## tetragonal Al<sub>4</sub>Ba<sub>3</sub>Cu<sub>8</sub>Si<sub>3</sub>Y in I-4m2, No. 119
ML-r²SCAN results
Young's modulus (Y): 81 GPa

## RbBa5ZrSc3VO14 in P2/c
ML-r²SCAN results
Young's modulus (Y): 154 GPa

## monoclinic CrGa<sub>3</sub>O<sub>6</sub> in P2, No. 3
ML-r²SCAN results
Young's modulus (Y): 273 GPa

## Ti3Rh2Pd in P4/mmm
ML-r2SCAN+rVV10 results
Young's modulus (Y): 172 GPa